Estimates for ideal, clean interfaces

AuSn(10-10)/KSmS2(10-14) was studied in ML-r2SCAN+rVV10 (remark: this method failed a lab check: work of separation), where its ideal work of separation (W_sep) equals 0.67 J m⁻². Within ML-r2SCAN+rVV10, Pm-3m Ni3Si(100) on C2/m Nb2Se(001) is found to have an ideal work of separation (W_sep) of 2.66 J m⁻². P213 PtAl(110) on I4/mmm In(001) was studied in ML-r2SCAN+rVV10, where its ideal work of separation (W_sep) equals 2.23 J m⁻². Within ML-r2SCAN+rVV10, ScSi(001)/Ti4O5(100) is found to have an ideal work of separation (W_sep) of 2.01 J m⁻².